Estimates from a network trained on simulations for possibly hypothetical materials:

ML-HSE run on Cd2ZnS3 in Cc, no. 9, vanadium-on-Zn substitution (remark: further charges may be stable) finished: E_CBM - E(0/−) = 0.01 eV
ML-r2SCAN shifted to the HSE06 gap run on KSc(SeO3)(SeO4) in R-3m finished: direct absorption edge (α = 1 μm⁻¹) = 6.04 eV